Compound; Space group; Theory; Bulk modulus [GPa]
Cs3FeAl2(WO4)6; P-3; ML-r2SCAN+U; 31.4
YMg4S5; I4/mmm; ML-r2SCAN meta-GGA; 80
Hf4C2ScS; P-6m2; ML-r2SCAN meta-GGA; 145
Ca2HfScVCrO9; C2/m; ML-r2SCAN+U; 170
CaNi2GeF8; P21/c; ML-r2SCAN meta-GGA; 61
Ba12Ca5Ga4Bi2As12; Pbam; ML-r2SCAN+rVV10; 38.4
Sr9Ca3Tb3DyC32; P4/mmm; ML-r2SCAN meta-GGA; 81
Cr2Ni9Rh; P4/mmm; ML-r2SCAN meta-GGA; 200
LaTaPt2Al2; Cmc21; ML-r2SCAN meta-GGA; 139
Sc6O3N; R3; ML-r2SCAN meta-GGA; 137
CsCuZrTe3; Pm; ML-r2SCAN+rVV10; 28.6
CsCl2F; R3m; ML-r2SCAN+rVV10; 16.9